- Sr14V12Au10S15 [R3m]: ML-DFT (r2SCAN) (remark: without LO-TO splitting) top zone-centre optical mode 377 cm^-1